Predictions of a model fitted to DFT for real and hypothetical materials:

[ML-r2SCAN+rVV10] Fm-3m VH2(111) on Im-3m Mo(111) (remark: this method failed a lab check): interface separation energy = 3.05 J/m²
[ML-r2SCAN+rVV10] tetragonal CuAlS2 (110) with a SiO2 (001) [P41212] overlayer (remark: this method failed a lab check): interface separation energy = 1.62 J/m²